Estimates from a network trained on simulations for possibly hypothetical materials (not calculations).

Li9Y4As2Br3N4 (space group R-3c) by ML-r2SCAN meta-GGA -> electron effective mass 0.7 m0
LaGe on top of ZnO (0001̄) by ML-r2SCAN meta-GGA -> interfacial energy -4.3 J m-2
Re₃B on top of AlGaN₂ (0001) by ML-r²SCAN with HSE06 band edges (remark: this method failed a lab check) -> n-type Schottky barrier height 1.7 eV
La₀.₅Y₀.₅ScO₃/Ca₀.₅Pb₀.₅SnO₃ heterojunction, strained to SrTiO₃ (001) by an ML model of a dielectric-dependent hybrid + SOC (remark: this method failed a lab check) -> conduction-band edge of Ca₀.₅Pb₀.₅SnO₃ above that of La₀.₅Y₀.₅ScO₃ -2.2 eV
Ba₂TiS (barium titanium sulfide) (space group R3̄m) by ML-r²SCAN+rVV10 -> plasma frequency 1.6 eV
Ba1 Cu1 Ge1 Rb1 Se4(100) slab (space group I4̄) by ML-r2SCAN meta-GGA -> E_vac − E_VBM 4.8 eV
Pd (111) on a Li₃PO₄ (010) (lithiophosphate structure) substrate by ML-r²SCAN+rVV10 with HSE06 band edges -> n-type Schottky barrier height 4.9 eV
YbHo₃Bi₄O₁₂ (ytterbium holmium bismuth oxide) (space group P4/mmm), (112) surface by an ML model of the study of adsorption in HSE06+D4 (starting from r²SCAN+rVV10's structures) -> O adsorption energy (HSE06+D4) 2.6 eV
La1 Li1 O3 S1 Sn1(102) slab (space group P4/nmm), from the bulk band edges by ML-HSE06 hybrid DFT -> E_vac − E_VBM 6.1 eV
Cr₃Ga on top of Si (111) by ML-r²SCAN with HSE06 band edges (remark: this method failed a lab check) -> n-type Schottky barrier height 0.4 eV
C₁₂H₁₃Cl₃N₄O(010) slab (space group P1̄) by ML-r²SCAN+rVV10 -> specific surface energy 0.1 J m-2
Zr-Pt-In compound ZrPtIn (space group P6̄2c) by ML-r²SCAN, from the Fermi surface -> mean plasma energy ħω_p 1.7 eV
amorphous strontium-hydrogen (72 at.% Sr and 28 at.% H, ρ = 1.790 g/cm³) by ML-r²SCAN+rVV10 (remark: a learned potential made the glass) -> per-atom formation energy -0.3 eV per atom
BaLa2O3S (space group R3m) by ML-r2SCAN meta-GGA -> r2SCAN-calculated ε_inf 4.4
Cd0.5Mg0.5Te/Hg0.125Cd0.875Te on CdTe(001) by ML-HSE06 + SOC (remark: this method failed a lab check) -> conduction-band edge of Hg₀.₁₂₅Cd₀.₈₇₅Te above that of Cd₀.₅Mg₀.₅Te -0.7 eV
TiCu on top of ZnS (110) by ML-r²SCAN with HSE06 band edges (remark: this method failed a lab check) -> n-type Schottky barrier height 1.1 eV
ScInGe2PbI2Cl12 (space group I-4) by ML-HSE06 hybrid DFT -> estimated E_g 3.6 eV
Li2La3TlPd2 (space group P-62m), (21-30) surface by ML-r²SCAN+rVV10 -> E_vac − E_F 2.9 eV
As1 Ga1 Si1(001) slab (space group Imm2) by ML-r2SCAN meta-GGA -> E_vac − E_VBM 4.9 eV
Sr₃In₂N₄ (strontium indium nitride) (space group C2/c) by an ML model of an optimally tuned hybrid with spin-orbit coupling -> estimated E_g 2.0 eV
GaAlP₂ (gallium aluminum phosphide) (space group Pmc2₁) by ML-r2SCAN meta-GGA (remark: without LO-TO splitting) -> highest optical phonon frequency at Γ 443 cm^-1
Sb6 Se2 Te1 (space group P2₁/c) by ML-r2SCAN meta-GGA -> shear modulus G 13 GPa
LiV₃Cl₈ (lithium vanadium chloride) (space group R3̄m) by ML-r²SCAN+rVV10 -> estimated E_g 0.0 eV
AlAs₀.₃₇₅P₀.₆₂₅/AlAs₀.₆₈₇₅Sb₀.₃₁₂₅ heterojunction, strained to InP (110) by ML-HSE06 + SOC (remark: this method failed a lab check) -> valence-band edge of AlAs₀.₃₇₅P₀.₆₂₅ above that of AlAs₀.₆₈₇₅Sb₀.₃₁₂₅ -0.5 eV
Cu2 La2 O2 S1 Te1 (space group P4mm), Te-site As by ML-HSE06 hybrid DFT (remark: further charges may be stable) -> (0/-) CTL above the VBM 0.2 eV
Cr-Rh-Pt compound CrRhPt₂ (space group I4/mmm) by ML-r2SCAN meta-GGA -> plasma frequency 5.2 eV
BeLa2SiN4 (space group I-42m) by ML-r2SCAN meta-GGA -> r2SCAN-calculated ε_inf 6.9
Ta₂B on top of ZnO (101̄0) by ML-r²SCAN with HSE06 band edges (remark: this method failed a lab check) -> n-type Schottky barrier height -0.1 eV
Mn6 Rh2 Ru1 Si3 (space group I4̄m2) by ML-r2SCAN meta-GGA -> plasma frequency 2.5 eV
Si0.0625Ge0.9375/AlAs0.9375P0.0625 on In0.125Al0.875As(001) by ML-HSE06 + SOC (remark: this method failed a lab check) -> conduction-band edge of AlAs₀.₉₃₇₅P₀.₀₆₂₅ above that of Si₀.₀₆₂₅Ge₀.₉₃₇₅ 0.1 eV
crystalline WNb on a-ZrO₂ by ML-r2SCAN meta-GGA (remark: a learned potential made the glass) -> unrelaxed interfacial separation energy per unit area 3.3 J m-2
TiN (001) on a KMgF₃ (110) (cubic perovskite structure) substrate by ML-r²SCAN+rVV10 with HSE06 band edges -> n-type Schottky barrier height 2.0 eV